Estimates for ideal, clean interfaces

crystal & theory & remark & work of separation W$_{sep}$ [J m⁻²] \\
\hline
Fm$\bar{3}$m ScAs(100) on P6$_3$/m Nb$_3$Te$_4$(10$\bar{1}$0) & ML-predicted r²SCAN+rVV10 & - & 0.99 \\
Cmcm SrSn(010) on C2/m TaAs$_2$(20$\bar{1}$) & ML-predicted r²SCAN+rVV10 & - & 1.34 \\
Fm-3m Co(100) on Pbcm PbO(100) & ML-predicted r²SCAN+rVV10 & this method failed a lab check: work of separation & 0.88 \\
Fm$\bar{3}$m YSb(100) on P6/mmm YB$_2$(10$\bar{1}$1) & ML-predicted r²SCAN+rVV10 & - & 1.47 \\
Pm$\bar{3}$m TiRe(110) on Pmmn TaNi$_3$(010) & ML-predicted r²SCAN+rVV10 & - & 5.25 \\
Pm$\bar{3}$m HfIr$_3$(111) on Pm$\bar{3}$m ScRh$_3$(111) & ML-predicted r²SCAN+rVV10 & - & 5.39 \\
Pm$\bar{3}$m YPd$_3$(110) on F$\bar{4}$3m BP(110) & ML-predicted r²SCAN+rVV10 & this method failed a lab check: work of separation & 2.71 \\
P$\bar{3}$m1 Pr$_2$O$_2$S(0001) on P$\bar{3}$1m CaSb$_2$O$_6$(10$\bar{1}$1) & ML-predicted r²SCAN+rVV10 & - & 1.62 \\
Ba(110) on SiO2(100) (rutile structure) & ML-predicted r²SCAN+rVV10 & this method failed a lab check: a work of adhesion's change between two substrates & 0.99 \\
I4$_1$/amd Sn(100) on Im$\bar{3}$ IrAs$_3$(110) & ML-predicted r²SCAN+rVV10 & this method failed a lab check: work of separation & 1.63 \\
P6$_3$/mmc InSe(0001) on Cmc2$_1$ Cs$_2$Se$_3$(110) & ML-predicted r²SCAN+rVV10 & - & 0.23 \\
Fm-3m Cu(100) on Fm-3m Li2Se(111) & ML-predicted r²SCAN+rVV10 & this method failed a lab check: work of separation & 0.74 \\
Al(001)/GeO$_2$(101) (rutile structure) interface & ML-predicted r²SCAN+rVV10 & this method failed a lab check: a work of adhesion's change between two substrates & 2.71 \\
Pm$\bar{3}$m PdCu$_3$(110) on Pm$\bar{3}$m LaZn(100) & ML-predicted r²SCAN+rVV10 & - & 3.44 \\
Fddd TiSi$_2$(001) on P6/mmm TiB$_2$(10$\bar{1}$1) & ML-predicted r²SCAN+rVV10 & - & 3.49 \\
P-3m1 Ag2BaS2(0001) on P-3m1 CaCd2P2(0001) & ML-predicted r²SCAN+rVV10 & - & 1.31 \\
P4mm BaTiO3(100) on P-4m2 Si3Ge(110) [diamond structure (100)] & ML-predicted r²SCAN+rVV10 & - & 1.9 \\
Fm-3m Ir(111) on Fm-3m Co2MnGa(111) & ML-predicted r²SCAN+rVV10 & - & 5.39 \\
I-43d Cu15Si4(110) on Pm-3m Ca3BiN(110) & ML-predicted r²SCAN+rVV10 & this method failed a lab check: work of separation & 1.59 \\
Pm-3m YZn(111) on Fm-3m Rh2P(111) & ML-predicted r²SCAN+rVV10 & - & 3.03 \\
Pm$\bar{3}$m HoHg(100) on F$\bar{4}$3m GaSb(110) & ML-predicted r²SCAN+rVV10 & this method failed a lab check: work of separation & 2.12 \\
P63/mmc Cd(0001) on Pnma IrSi(101) & ML-predicted r²SCAN+rVV10 & - & 1.64 \\
La(111) on CaZrO3(001) (orthorhombic perovskite structure) & ML-predicted r²SCAN+rVV10 & this method failed a lab check: a work of adhesion's change between two substrates & 1.39 \\
Fm$\bar{3}$m InTe(111) on Cmcm VB(010) & ML-predicted r²SCAN+rVV10 & - & 2.63 \\